Crystal & Symmetry & Method & Predicted energy gap [eV] \\
\hline
Zr$_4$Pt$_2$C & Fd$\bar{3}$m, No. 227 & ML-r2SCAN meta-GGA & 0.00 \\
YP & P6$_3$/mmc, No. 194 & ML-r2SCAN meta-GGA & 0.00 \\